A fitted model's guesses for known or invented materials (not calculations).

ML-r2SCAN meta-GGA run on ScPtAgIn (space group F-43m) finished: mean sound speed = 2.08 km/s
ML-r2SCAN meta-GGA run on Y5PtAu4 (space group P4/mmm) finished: mean sound speed = 2.04 km/s
ML-r2SCAN meta-GGA run on Ca5Th5Sc3In3 (space group C2/c) finished: mean sound speed = 2.27 km/s
ML-r2SCAN meta-GGA run on PdAs (space group P42/mmc) finished: mean sound speed = 1.80 km/s
ML-r²SCAN+rVV10 run on RbPrCdS3 (space group Cmcm) finished: mean sound speed = 2.16 km/s
ML-r2SCAN meta-GGA run on Mn3SeC (space group Pm-3m) finished: mean sound speed = 3.47 km/s
ML-r2SCAN meta-GGA run on FeCoAl4 (space group P4/mmm) finished: mean sound speed = 5.20 km/s
ML-r²SCAN+rVV10 run on SrSn2P2 (space group R-3m) finished: mean sound speed = 3.03 km/s
ML-r2SCAN meta-GGA run on RbCd2F5 (space group Immm) finished: mean sound speed = 2.31 km/s
ML-r²SCAN+U+rVV10 run on CsCr(GeH3)6(BrO4)2Br2 (space group R-3) finished: mean sound speed = 1.66 km/s
ML-r2SCAN meta-GGA run on Sc7Sn (space group Fm-3m) finished: mean sound speed = 3.46 km/s
ML-r2SCAN meta-GGA run on Li3IrPt4 (space group P3m1) finished: mean sound speed = 2.39 km/s
ML-r2SCAN meta-GGA run on Cr2AgZn (space group P4/mmm) finished: mean sound speed = 2.84 km/s
ML-r2SCAN meta-GGA run on YZn11Al (space group C2/m) finished: mean sound speed = 3.30 km/s
ML-r2SCAN meta-GGA run on Er3FeC (space group Cmcm) finished: mean sound speed = 2.24 km/s
ML-r2SCAN meta-GGA run on HfTa2Mn (space group Immm) finished: mean sound speed = 2.69 km/s